According to ML-DD-RSH-CAM, Ga on Si's site in NaSi (C2/c) (remark: further charges may be stable) has a charge-state transition level (1+/0) referenced to the VBM of 0.39 eV.